Surrogate-model predictions

film of Nb₃Sn(110) on RbNdO₂(101̄4) / estimated r2SCAN+rVV10 (remark: this method failed a lab check: work of separation) / work of separation: 1.36 J/m²
film of OsAl₂(001) on KBr(110) / estimated r2SCAN+rVV10 / work of separation: 0.4 J/m²
film of NbGa₃(101) on NbPd₃(112) / estimated r2SCAN+rVV10 / work of separation: 3.61 J/m²
film of Nb₃Se₄(112̄0) on LaSn₃(100) / estimated r2SCAN+rVV10 / work of separation: 1 J/m²
film of HfRu(111) on YRh₂(111) / estimated r2SCAN+rVV10 / work of separation: 3.61 J/m²
film of Nb₃Te(111) on Ru₇B₃(0001) / estimated r2SCAN+rVV10 / work of separation: 5.27 J/m²
Sc(0001) deposited on HfSiO₄(100) / estimated r2SCAN+rVV10 (remark: this method failed a lab check: a work of adhesion's change between two substrates) / work of separation: 1.84 J/m²
Au(111) on V2O5(001) (shcherbinaite structure) / estimated r2SCAN+rVV10 (remark: this method failed a lab check: a work of adhesion's change between two substrates) / work of separation: 0.51 J/m²
film of SnO(001) on Pb₂ZrTiO₆(100) [perovskite (110)] / estimated r2SCAN+rVV10 / work of separation: 0.5 J/m²
film of TaAs(001) on Cr(100) / estimated r2SCAN+rVV10 / work of separation: 3.97 J/m²
P6/mmm LaZn5(0001) on P213 RhSi(110) / estimated r2SCAN+rVV10 / work of separation: 2.61 J/m²
film of ThP(100) on BaCu₂S₂(100) / estimated r2SCAN+rVV10 (remark: this method failed a lab check: work of separation) / work of separation: 1.83 J/m²
P42/mnm MnF2(101) on R-3 CaPtF6(01-12) / estimated r2SCAN+rVV10 / work of separation: 0.8 J/m²
Tl(0001) deposited on Al-ended Ti₂AlC(0001) / estimated r2SCAN+rVV10 (remark: this method has passed no lab check, and failed one on pairs that react) / work of separation: 1.14 J/m²
Pm-3m YAg(111) on Fm-3m SrS(100) / estimated r2SCAN+rVV10 (remark: this method failed a lab check: work of separation) / work of separation: 1.02 J/m²
Ti(0001) deposited on KCl(001) / estimated r2SCAN+rVV10 (remark: this method failed a lab check: a work of adhesion's change between two substrates) / work of separation: 0.53 J/m²
Pm-3n Nb3Pt(110) on I-42d ZnSnSb2(110) / estimated r2SCAN+rVV10 (remark: this method failed a lab check: work of separation) / work of separation: 2.8 J/m²
film of CaTiO₃(001) on InAs(110) / estimated r2SCAN+rVV10 / work of separation: 0.52 J/m²
P63/mmc Co(0001) on I4/mmm MoSi2(001) / estimated r2SCAN+rVV10 / work of separation: 3.95 J/m²
film of TiH₂(101) on La₂O₂Te(101) / estimated r2SCAN+rVV10 (remark: this method failed a lab check: work of separation) / work of separation: 0.5 J/m²
film of YB₆(110) on RuSe₂(100) / estimated r2SCAN+rVV10 (remark: this method failed a lab check: work of separation) / work of separation: 1.83 J/m²
film of LaRh₂(100) on PrMg₂(100) / estimated r2SCAN+rVV10 / work of separation: 2.86 J/m²
Fm-3m Au(110) on P-4m2 InGaP2(112) [zincblende (110)] / estimated r2SCAN+rVV10 (remark: this method failed a lab check: work of separation) / work of separation: 1.54 J/m²
film of Ti(101̄0) on KAlF₄(001) / estimated r2SCAN+rVV10 (remark: this method failed a lab check: work of separation) / work of separation: 0.43 J/m²